Surrogate-model predictions

- alpha-GaN, As on the Ga sublattice as a nearest neighbour of interstitial F: estimated HSE06 (remark: shallow levels aren't counted) E(+1/-1) − E_VBM 2.81 eV
- monoclinic HfO2, tungsten on the hafnium site next to tungsten substituting for hafnium: estimated HSE06 (remark: shallow levels aren't counted) location of ε(0/-1) above the valence band edge 4.79 eV
- α-Al2O3, one Sn atom in place of a host Al atom adjacent to the H_i defect: ML-HSE06 (remark: shallow levels aren't counted) ε(+2/0) − E_V 4.45 eV
- 4H-SiC (P63mc), one N atom in place of a host C atom and the Be_C substitutional defect on neighbouring sites: surrogate HSE06 (remark: shallow levels aren't counted) thermodynamic charge transition level (0/-1) from the valence band 1.1 eV
- crystalline InGaZnO4, with Ga and Zn ordered in rows, first-neighbour pair formed by Li occupying one Ga site and substitutional Sb on the In site: ML-predicted HSE06 (remark: shallow levels aren't counted) +2/+1 level, VBM-referenced 0.2 eV
- BN (F-43m), Co at an interstitial site immediately neighbouring one Al atom in place of a host B atom: estimated HSE06 (remark: shallow levels aren't counted) transition level above valence band (+1/0) 4.47 eV
- diamond cubic Si, Pd_Si-F_i complex: surrogate HSE06 (remark: shallow levels aren't counted) E(0/-1) − E_VBM 0.87 eV